Estimates, from a fitted model

Each compound, then its ML-estimated highest zone-center phonon frequency [cm⁻¹]
ZrNb2Se7 is 304
SmFeSe3 is 244
LiBa2IO6 is 702
PtC2 is 1287
Ca2IN is 424
TiCaSi2O7 is 1075
Ag6Dy3F22 is 574
Dy2Se3 is 210